Learned estimates of DFT results for real and hypothetical materials (not calculations):

formula & space group & method & result \\
\hline
orthorhombic V$_5$Co$_4$Sb$_{15}$ & #62 & ML-r2SCAN meta-GGA & rms Fermi velocity ⟨v_F²⟩^(1/2) 2.05 ×10⁵ m/s \\
monoclinic Ca$_{20}$InIr$_7$ & #15 & ML-r2SCAN meta-GGA & density of states at the Fermi level with spin-orbit coupling 0.484 per eV per atom \\
orthorhombic Ca$_2$InIrO$_5$ & #36 & ML-r²SCAN shifted to the HSE06 gap & Abbe number 16.3 \\
Pm-3m Ti3AlC(110) on I-42m Cu2CdSnTe4(001) & - & ML-r²SCAN+rVV10 & interfacial dipole shift -1.20 eV \\